{"formula": "tetragonal Tl2CdI2Cl2", "sg": "I4/mmm", "xc": "ML-r²SCAN+rVV10", "electron effective mass [m_e]": 0.44}
{"formula": "Ti3GeO8", "sg": "P2", "xc": "ML-DFT-r2SCAN", "electron effective mass [m_e]": 1.79}
{"formula": "monoclinic Ca6Sb2PI3", "sg": "C2/m", "xc": "ML-r²SCAN+rVV10", "electron effective mass [m_e]": 0.48}
{"formula": "monoclinic Na2CaPtO4", "sg": "P2/m", "xc": "ML-DFT-r2SCAN", "electron effective mass [m_e]": 0.97}
{"formula": "monoclinic Ca2ZnSnF8", "sg": "P2/m", "xc": "ML-DFT-r2SCAN", "electron effective mass [m_e]": 0.97}
{"formula": "monoclinic KRbV6Si12O34", "sg": "Cc", "xc": "ML-r²SCAN+U", "electron effective mass [m_e]": 39}
{"formula": "MgRuF5", "sg": "I41/acd", "xc": "ML-DFT-r2SCAN", "electron effective mass [m_e]": 18.0}
{"formula": "triclinic C5H5ZnN5O3", "sg": "P-1", "xc": "ML-r²SCAN+rVV10", "electron effective mass [m_e]": 9.3}
{"formula": "monoclinic NiSi4S4·6H2O", "sg": "P21/c", "xc": "ML-r²SCAN+U+rVV10", "electron effective mass [m_e]": 21.3}
{"formula": "monoclinic Dy3NTe3", "sg": "P21/c", "xc": "ML-r²SCAN+rVV10", "electron effective mass [m_e]": 1.22}
{"formula": "monoclinic BaSiO2(OH)2", "sg": "Cc", "xc": "ML-DFT-r2SCAN", "electron effective mass [m_e]": 0.47}
{"formula": "tetragonal NaLuCr2O8", "sg": "I-4m2", "xc": "ML-DFT-r2SCAN", "electron effective mass [m_e]": 1.24}
{"formula": "Sr3MoO5", "sg": "P4/ncc", "xc": "ML-r²SCAN+U", "electron effective mass [m_e]": 3.3}
{"formula": "monoclinic TiBiTe2O7", "sg": "P21", "xc": "ML-r²SCAN+U", "electron effective mass [m_e]": 2.19}
{"formula": "C20H32Cl9In3P4", "sg": "P1", "xc": "ML-r²SCAN+rVV10", "electron effective mass [m_e]": 3.4}
{"formula": "triclinic ScGaCuS2O2", "sg": "P-1", "xc": "ML-r²SCAN+U", "electron effective mass [m_e]": 3.8}
{"formula": "rhombohedral Na2Ge2O3", "sg": "R-3m", "xc": "ML-DFT-r2SCAN", "electron effective mass [m_e]": 0.45}
{"formula": "tetragonal VNi2F8", "sg": "P-4m2", "xc": "ML-DFT-r2SCAN", "electron effective mass [m_e]": 18.5}
{"formula": "monoclinic Cs6MgFe2Pb3W3Cl32", "sg": "C2/c", "xc": "ML-r²SCAN+U+rVV10", "electron effective mass [m_e]": 14.3}
{"formula": "monoclinic La5AcP6", "sg": "C2/m", "xc": "ML-DFT-r2SCAN", "electron effective mass [m_e]": 0.196}
{"formula": "orthorhombic Y6O5F8", "sg": "C222", "xc": "ML-DFT-r2SCAN", "electron effective mass [m_e]": 1.09}
{"formula": "triclinic K3AlAs2", "sg": "P-1", "xc": "ML-r²SCAN+rVV10", "electron effective mass [m_e]": 0.215}
{"formula": "triclinic GaAlP2O8", "sg": "P-1", "xc": "ML-r²SCAN+rVV10", "electron effective mass [m_e]": 0.52}
{"formula": "rhombohedral BaFeNiMoF11", "sg": "R3c", "xc": "ML-r²SCAN+U+rVV10", "electron effective mass [m_e]": 28}